Neither calculated nor measured, every value below is a machine-learned model's estimate of what the named method would find. Some random noise has been added.

According to ML-estimated r2SCAN, the work of separation after relaxation for Ru(0001) on tugarinovite-type MoO2(010) with Al at 2.5 atoms per nm² between them (remark: not checked against measurements) equals 1.74 J/m².
ML-estimated r2SCAN+rVV10 | the W(110)/ZnO(10-10) (wurtzite structure) boundary decorated with 5.0 Zr atoms per square nanometre (remark: this method failed a lab check: a work of adhesion's change between two substrates) | film-substrate work of separation (including relaxation, with the impurity remaining on the surface where it is more stable) | 3.1 J/m²
According to ML-estimated r2SCAN+rVV10, the relaxed film-substrate work of separation for Bi(0001) on TaN(10-10) (tungsten carbide structure) with 8.9e14 Zr atoms per square centimetre trapped beneath the film (remark: this method has passed no lab check, and failed one on pairs that react) equals 2.6 J/m2.
ML-estimated r2SCAN+rVV10 puts the work of separation after relaxation for an overlayer of Pd(111) on HfO2(111) (baddeleyite structure) with N at 4.1 atoms per nm² at the buried interface (remark: this method failed a lab check: a work of adhesion's change between two substrates) at 0.78 J/m2.
The ML-estimated r2SCAN+rVV10 film-substrate work of separation (including relaxation, with the impurity remaining on the surface where it is more stable) for an overlayer of TiN(001) on C-ended W2C(110) (ζ-Fe2N structure) with 5.0 N atoms per square nanometre at the buried interface (remark: this method has passed no lab check, and failed one on pairs that react) is 1.7 J/m2.
In this work, the separation energy per unit area (after relaxation, impurity kept on the side that minimizes the energy) for Sb(0001) on SrF2(111) (fluorite structure) with S at a dose of 6.2e14 cm^-2 where the two meet (remark: this method failed a lab check: a work of adhesion's change between two substrates) at the ML-estimated r2SCAN+rVV10 level is 0.2 J/m2.
If ML-estimated r2SCAN+rVV10 is used for CuZn(110)/C40-type TaSi2(11-21) with 1.0e15 Al atoms per square centimetre between film and substrate (remark: this method has passed no lab check, and failed one on pairs that react), the resulting relaxed separation energy per unit area is 2.31 J/m2.
In the case of the Rh(001)/CaF2(111) (fluorite structure) interface after the addition of S at a dose of 8.9e14 cm^-2 (remark: not checked against measurements), the work of separation from ML-estimated r2SCAN is 0.2 J/m².
The relaxed work of separation for a film of La(111) on B-ended aluminium diboride-type ZrB2(0001) with 0.57 ML of F at the interface (remark: this method has passed no lab check, and failed one on pairs that react), according to ML-estimated r2SCAN+rVV10, is 4.4 J/m².
In the ML-estimated r2SCAN+rVV10 description of the Nb(110)/BaO-ended cubic perovskite-type BaTiO3(001) boundary decorated with 7.4e14 atoms/cm² of H (remark: this method failed a lab check: a work of adhesion's change between two substrates), the work of separation (relaxed separated slabs minus the joined interface, per unit area, with the impurity on its preferred side) is about 0.86 J/m2.
Q: What is the ML-estimated r2SCAN+rVV10 work of separation (relaxed separated slabs minus the joined interface, per unit area, with the impurity on its preferred side) for the Ir(111)/Al-ended Ti3AlC2(0001) (312 MAX structure) interface after the addition of an amount of S equivalent to 0.44 ML (remark: this method has passed no lab check, and failed one on pairs that react)? A: 1.0 J/m².
The ML-estimated r2SCAN+rVV10 functional places the relaxed film-substrate work of separation for a layer of TiN(001) on a substrate of bixbyite-type Y2O3(110) with a sheet density of 1.3e15 Cl atoms per cm² sandwiched between them (remark: this method failed a lab check: a work of adhesion's change between two substrates) at 0.66 J/m².
